Estimates, from a fitted model

For each compound: ML-estimated energy gap [electronvolts]; ML-estimated coefficient of linear thermal expansion [10⁻⁶/K]; ML-estimated formation enthalpy [eV atom⁻¹]
Sn2CrO5 = 2.33, 8.0, -2.02
AsSSb = 1.05, 16.0, -0.18
Al1.4Ga1.6Si0.001N3 = 4.47, 3.9, -1.17
Ag2Gd4Cu4S9 = 1.81, 11.8, -1.32
SmSrPO = 1.84, 11.6, -2.52
Mn0.85HC3N3O0.15 = 3.22, 15.9, 0.08
Bi0.94Sb0.06I3 = 1.81, 28.2, -0.37
Rb3Yb9Y4Ge3O27 = 4.10, 8.8, -3.32